ML-r2SCAN+rVV10 shifted to the HSE06 gap gives Li<sub>2</sub>ZnSeBr<sub>2</sub> in Cmc2<sub>1</sub>, no. 36 a n(589 nm) of 1.94.

ML-r2SCAN meta-GGA gives Ra7Ge3N2 in Cmmm an elastic constant C<sub>11</sub> of 58 GPa.